formula	theory	remark	result
InAs/Zn0.375Cd0.25Mg0.375Se on InP(001)	ML-HSE06 with spin–orbit coupling	this method failed a lab check	conduction-band edge of Zn₀.₃₇₅Cd₀.₂₅Mg₀.₃₇₅Se above that of InAs 0.76 eV
In₀.₆₈₇₅Al₀.₃₁₂₅As₀.₉₃₇₅Sb₀.₀₆₂₅/InₓAl₁₋ₓAs (x = 0.8125) heterojunction grown on GaAs₀.₂₅Sb₀.₇₅(001)	ML-HSE06 with spin–orbit coupling	this method failed a lab check	conduction-band edge of In₀.₈₁₂₅Al₀.₁₈₇₅As above that of In₀.₆₈₇₅Al₀.₃₁₂₅As₀.₉₃₇₅Sb₀.₀₆₂₅ -0.14 eV
In₀.₅Al₀.₅As₀.₆₂₅P₀.₃₇₅/In₀.₄₃₇₅Al₀.₅₆₂₅As₀.₃₁₂₅P₀.₁₈₇₅Sb₀.₅ heterojunction grown on InP(110)	ML-HSE06 with spin–orbit coupling	this method failed a lab check	conduction-band edge of In₀.₄₃₇₅Al₀.₅₆₂₅As₀.₃₁₂₅P₀.₁₈₇₅Sb₀.₅ above that of In₀.₅Al₀.₅As₀.₆₂₅P₀.₃₇₅ 0.23 eV
InAs/In₀.₅Ga₀.₅As₀.₃₇₅Sb₀.₆₂₅ heterojunction grown on InP(001)	ML-HSE06 with spin–orbit coupling	this method failed a lab check	conduction-band edge of In₀.₅Ga₀.₅As₀.₃₇₅Sb₀.₆₂₅ above that of InAs 0.56 eV
In0.25Ga0.75As0.3125Sb0.6875/AlAs0.5Sb0.5 on In0.125Al0.875Sb(001)	ML-HSE06 with spin–orbit coupling	this method failed a lab check	conduction-band edge of AlAs₀.₅Sb₀.₅ above that of In₀.₂₅Ga₀.₇₅As₀.₃₁₂₅Sb₀.₆₈₇₅ 0.58 eV
AlP/Hg0.0625Mg0.9375S on GaAs(001)	ML-HSE06 with spin–orbit coupling	this method failed a lab check	conduction-band edge of Hg₀.₀₆₂₅Mg₀.₉₃₇₅S above that of AlP 0.31 eV
In₀.₁₈₇₅Al₀.₂₅Ga₀.₅₆₂₅As/ZnₓMg₁₋ₓS (x = 0.1875) heterojunction grown on Ge(001)	ML-HSE06 with spin–orbit coupling	this method failed a lab check	conduction-band edge of Zn₀.₁₈₇₅Mg₀.₈₁₂₅S above that of In₀.₁₈₇₅Al₀.₂₅Ga₀.₅₆₂₅As 0.30 eV
AlP₁₋ₓSbₓ (x = 0.75)/In₀.₃₁₂₅Al₀.₆₈₇₅As₀.₉₃₇₅Sb₀.₀₆₂₅ heterojunction grown on AlAs₀.₆₂₅Sb₀.₃₇₅(001)	ML-HSE06 with spin–orbit coupling	this method failed a lab check	conduction-band edge of In₀.₃₁₂₅Al₀.₆₈₇₅As₀.₉₃₇₅Sb₀.₀₆₂₅ above that of AlP₀.₂₅Sb₀.₇₅ -0.05 eV